Estimates from a network trained on simulations for real and hypothetical materials (not calculations)

Formula	Method	Remark	Separation work [J/m2]
Re(0001) in contact with Ta2O5(110) (B-type pentoxide type)	ML-r²SCAN+rVV10	this method failed a lab check	1.47
K(110) on Nb2O5(110) (B-type pentoxide structure)	ML-r²SCAN+rVV10	this method failed a lab check	1.17
RuAl(110) in contact with Ga2O3(0001) (corundum structure)	ML-r²SCAN+rVV10	this method failed a lab check	1.50
Ti(0001) in contact with Al-ended Ti2AlN(0001) (211 MAX type)	ML-r²SCAN+rVV10	this method failed a lab check	3.83